Properties predicted by machine learning for known or invented materials:

With ML-DFT (r2SCAN), we obtain for Pd2Ag8Au (C2/m, No. 12) a density of states at the Fermi energy of 0.28 per eV per atom.
Calculations on FrTe8 (C2/m, No. 12) with ML-r2SCAN+rVV10 yield a density of states at the Fermi energy of 0.28 per eV per atom.
With ML-DFT (r2SCAN), we obtain for Mo3Ni (P42/n, No. 86) a density of states at the Fermi energy of 0.8 per eV per atom.
Calculations on Na5AuTi (F-43m) with ML-DFT (r2SCAN) yield a density of states at the Fermi energy of 0.55 per eV per atom.
With ML-DFT (r2SCAN), we obtain for Ac2Mg16Cd (R3m, No. 160) a density of states at the Fermi energy of 0.38 per eV per atom.
Calculations on Ta3Ga2Ge7B4O2 (Immm, No. 71) with ML-DFT (r2SCAN) yield a density of states at the Fermi energy of 0.19 per eV per atom.
With ML-DFT (r2SCAN), we obtain for ScY6Ge4 (P-6m2, No. 187) a density of states at the Fermi energy of 0.50 per eV per atom.
With ML-DFT (r2SCAN), we obtain for Sr4Al2In3Pd5 (Immm, No. 71) a density of states at the Fermi energy of 0.46 per eV per atom.